Source of all values: a machine-learned model estimating the named method's output, not calculations or measurements. Some random noise has been added.

Surrogate r2SCAN puts the bulk-to-interface segregation energy for the ScSb/Si(001) interface with the Na_i defect (remark: an idealized interface) at about -1.8 eV.
Density functional theory with surrogate r2SCAN puts the interfacial dopant segregation energy for an interstitial Ta atom sitting between the amorphous Y0.8Al0.2O1.5 film and the Si(001) surface (remark: an idealized interface; a learned potential made the glass) at about -0.6 eV.
We report the surrogate r2SCAN relaxed separation work for the Bi(0001)/MgO(001) (rock salt structure) interface with O at a coverage of 0.50 ML (remark: not checked against measurements) as 0.15 J/m².
For V-ended cubic perovskite-type SrVO3(001) covered first with P impurities at 1.0e15 cm⁻² and then with Au(111) (remark: this method has passed no lab check, and failed one on pairs that react), the relaxed work of adhesion at the surrogate r2SCAN+rVV10 level of theory is 0.75 J/m2.
Result for an overlayer of Pd(111) on TiN(110) (rock salt structure) with Mn at an areal density of 13.6 nm^-2 at the buried interface (remark: this method has passed no lab check, and failed one on pairs that react), surrogate r2SCAN+rVV10 level, separation energy per unit area (after relaxation, impurity kept on the side that minimizes the energy): 4.3 J/m2.
Here the stepwise interstitial binding energy for Si (Fd-3m) containing B at an interstitial site attached to a single Ga3V defect (remark: all defects neutral) is given by surrogate HSE06 as 4.31 eV.
Going by surrogate HSE06, the association energy (energy released on pairing, with all species neutral) for the S-on-O substitution and a single W interstitial side by side in SnO should be -0.5 eV.
What does surrogate HSE06 give for the neutral-state binding energy of a pair of adjacent defects in monolayer WSe2 comprising one C atom in place of a host Se atom and O on the Se sublattice? about 0.2 eV.
Using surrogate r2SCAN, we find that the interfacial work of separation for Ir(111) bonded to CaWO4(001) (scheelite structure) with B at 11.0 atoms per nm² in between (remark: not checked against measurements) is about 0.9 J/m2.
Here the defect-defect binding energy for a single vanadium atom replacing Ge and Mo occupying one Ge site side by side in Ge (Fd-3m) (remark: all defects neutral) is given by surrogate HSE06 as 2.3 eV.
In surrogate r2SCAN, the energy of segregation (dopant at the optimal interface site minus dopant in the semiconductor) associated with the Ru interstitial at the boundary between Ge(001) and a film of VRh (remark: an idealized interface) is -1.90 eV.
Surrogate r2SCAN+rVV10 puts the relaxed interfacial work of separation for Al3Sc(111)/SiC(11-20) (4H structure) with H at 0.81 monolayer coverage between film and substrate (remark: this method failed its lab check) at 0.4 J/m2.
